Estimates, from a fitted model

Columns: ML-estimated bandgap [eV]; ML-estimated melting point [K]; ML-estimated bulk modulus [GPa]; ML-estimated enthalpy of formation from the elements [eV per atom]
Li$_2$NiSn$_3$O$_8$, 3.4 1800 141 -1.94
Cs$_5$GaS$_4$, 3.3 1100 18.3 -1.35
BiOCl$_{0.1}$Br$_{0.9}$, 2.7 880 43.9 -1.20
ZnAg$_2$GeSe$_4$, 1.6 1100 51 -0.39
Cs$_3$TaSe$_4$, 2.8 1100 14.3 -1.34
Cs$_4$Li$_3$Bi$_9$S$_{17}$, 1.1 1000 30.7 -0.73
Gd$_3$Mg$_{0.45}$Cd$_{0.05}$SiS$_7$, 2.8 1600 71 -1.88
BaGe$_{0.92}$Si$_{0.08}$O$_3$, 4.8 1600 66 -2.69